Q: What does ML-r2SCAN+rVV10 give for orthorhombic K<sub>2</sub>EuBr<sub>4</sub> (space group Pbam)?
A: The μ_0M_s is 0.327 T.

Q: What does ML-r2SCAN give for monoclinic Au<sub>16</sub>Cr<sub>7</sub>SiN<sub>24</sub> (space group Pm)?
A: The μ_0M_s is 0.020 T.